Estimated by a model fitted to DFT

Crystal & Symmetry & Case & Method & Remark & Result \\
\hline
zincite (zinc oxide) & - & Mo–P defect pair ($\mathrm{Mo_{Zn}}$–$\mathrm{P_{Zn}}$) & ML-estimated HSE06 & shallow levels aren't counted & E(6+/5+) - E$_{VBM}$ 0.24 eV \\
w-aluminum nitride & - & Si–O defect pair ($\mathrm{Si_{Al}}$–$\mathrm{O_{i}}$) & estimated HSE06 & shallow levels aren't counted & E(+/-) - E$_{VBM}$ 2.64 eV \\
monoclinic hafnium oxide & P2$_1$/c, No. 14 & Y–Ni defect pair ($\mathrm{Y_{Hf}}$–$\mathrm{Ni_{i}}$) & ML-estimated HSE06 & shallow levels aren't counted & E(2-/3-) - E$_{VBM}$ 5.65 eV \\
4H-silicon carbide & - & complex of a vanadium substitutional on Si and a vanadium substitutional on Si & ML-estimated HSE06 & shallow levels aren't counted & E(0/-) - E$_{VBM}$ 2.03 eV \\
cubic diamond (carbon) & - & Ga–Si defect pair ($\mathrm{Ga_{C}}$–$\mathrm{Si_{C}}$) & ML-estimated HSE06 & shallow levels aren't counted & E(+/0) - E$_{VBM}$ 2.24 eV \\
zirconium silicate (ZrSiO$_4$) & I4$_1$/amd, No. 141 & Nb–F defect pair ($\mathrm{Nb_{Si}}$–$\mathrm{F_{i}}$) & surrogate HSE06 & shallow levels aren't counted & E(+/0) - E$_{VBM}$ 0.93 eV \\
zinc blende ZnSe & - & Ge–H defect pair ($\mathrm{Ge_{Zn}}$–$\mathrm{H_{i}}$) & ML-predicted HSE06 & shallow levels aren't counted & E(3+/+) - E$_{VBM}$ 0.5 eV \\
2H-tungsten diselenide & - & C–Li defect pair ($\mathrm{C_{i}}$–$\mathrm{Li_{i}}$) & surrogate HSE06 & shallow levels aren't counted & E(3+/2+) - E$_{VBM}$ 0.27 eV \\
alpha-quartz germanium dioxide & - & Hf–Cu defect pair ($\mathrm{Hf_{Ge}}$–$\mathrm{Cu_{i}}$) & ML-HSE06 & shallow levels aren't counted & E(+/-) - E$_{VBM}$ 4.48 eV \\
wurtzite gallium nitride & - & H–Li defect pair ($\mathrm{H_{i}}$–$\mathrm{Li_{i}}$) & estimated HSE06 & shallow levels aren't counted & E(2+/0) - E$_{VBM}$ 2.21 eV \\
calcium fluoride (CaF$_2$) & Fm$\bar{3}$m, No. 225 & N–K defect pair ($\mathrm{N_{F}}$–$\mathrm{K_{i}}$) & surrogate HSE06 & shallow levels aren't counted & E(0/-) - E$_{VBM}$ 4.73 eV \\
diamond cubic silicon & - & Cl–Cu defect pair ($\mathrm{Cl_{i}}$–$\mathrm{Cu_{i}}$) & estimated HSE06 & shallow levels aren't counted & E(+/0) - E$_{VBM}$ 0.7 eV \\